These calculated values have been blurred a little, so none is exact

approximate HSE06 gives the nearest-neighbour pair of substitutional B on the Si site and C at an interstitial site in 4H-SiC in P63mc a binding energy of the neutral pair of 5 eV.
approximate HSE06 gives a nearest-neighbor pair of interstitial fluorine and a calcium atom occupying a gallium site in wurtzite GaN (remark: Ca_Ga–F_i can rearrange into a lower defect; F_i can rearrange into a lower defect) a binding energy of the -2 complex of 0.24 eV.
approximate HSE06 gives Sc on Zr's site next to Ta on Zr's site in monoclinic ZrO2 a pair binding energy at total charge +1 of 0.29 eV.
approximate HSE06 gives S substituting for O and a single Sr atom replacing Hf side by side in monoclinic HfO2 in P21/c a binding energy of the 0 complex of 1.66 eV.
approximate HSE06 predicts that F on O's site next to a vacancy of Al in alpha-Al2O3 in R-3c (remark: the host may rearrange around F_O–v_Al(+1); v_Al can rearrange into a lower defect) has an energy released by the reaction F_O(+1) + v_Al(0) → F_O–v_Al(+1) of 1.4 eV.
approximate HSE06 predicts that a complex of Ag replacing a Zn atom and a S atom occupying an O site in wurtzite ZnO has a binding energy (positive if they attract) (between neutral defects) of 0.83 eV.
approximate HSE06 predicts that the C_O-Hf_Si pair in alpha-quartz SiO2 has a E_B (neutral) of -0.03 eV.
approximate HSE06 gives the first-neighbour pair formed by substitutional Ti on the Ga site and an extra H atom between lattice sites in beta-Ga2O3 in C2/m a binding energy for Ti_Ga(0) + H_i(+1) → Ti_Ga–H_i(+1) of 0.05 eV.